Values estimated by a neural network for possibly hypothetical materials (not simulated directly):

| formula | space group | system | method | remark | result |
|---|---|---|---|---|---|
| lead chlorofluoride (001)/lanthanum oxyselenide (0001) | - | - | ML-r2SCAN+rVV10 | this method failed a lab check | interfacial work of separation 0.5 J m-2 |
| Bi2Se3O10(100) with a lithium chloride (100) overlayer | - | - | ML-r2SCAN+rVV10 with HSE06 band edges | - | valence band offset ΔEv (positive if lower in Bi2Se3O10) 0.9 eV |
| Na2(NO3)(N3) | P21 | - | ML-hybrid DFT (HSE06) | - | estimated band gap 3.8 eV |
| monoclinic Pd5B2 | C2/c | (30-1) surface plane | ML-DFT (r2SCAN) | - | work function 4.8 eV |
| P4/mmm TiAl(101) on P63/mcm Hf5Si3(10-10) | - | - | ML-r2SCAN+rVV10 | this method failed a lab check | interfacial work of separation 3.8 J m-2 |
| SrCd2O2 | I41/amd | (101) surface, from the bulk band edges | ML-hybrid DFT (HSE06) | - | ionization potential 4.2 eV |
| monoclinic Mn2Zn6AgRh | P2_1/m | - | ML-DFT (r2SCAN) | - | formation energy per atom -0.2 eV/atom |
| SrZn2 | Imma | (001) surface | ML-DFT (r2SCAN) | - | work function 2.4 eV |
| monolayer tin monosulfide/titanium carbide (100) interface | - | - | ML-r2SCAN+rVV10 | - | work of adhesion W_adh for rigid separation 0.7 J m-2 |
| ScBiTeSe2 | C2/m | - | ML-DFT (r2SCAN) | - | formation energy per atom -1.1 eV/atom |
| monoclinic Ba3TaO6 | P2_1/m | - | ML-DFT (r2SCAN) | - | hole effective mass mh* 4 m₀ |
| lithium arsenide (0001)/sodium bromide (100) | - | - | ML-r2SCAN+rVV10 | this method failed a lab check | interfacial work of separation 0.4 J m-2 |
| ThAsCl | P4/nmm | - | ML-r2SCAN and r2SCAN+rVV10 | - | electronic contribution to the dielectric constant 11 |
| orthorhombic Ca3Zr4Sc12Sn | Amm2 | - | ML-DFT (r2SCAN) | - | r2SCAN plasma frequency 1.4 eV |
| monoclinic Ba3Mg2Al27Ag4 | P2/m | - | ML-DFT (r2SCAN) | - | incompressibility 66 GPa |
| tetragonal Hf10CdCu12 | I4/mmm | - | ML-DFT (r2SCAN) | - | shear modulus 50 GPa |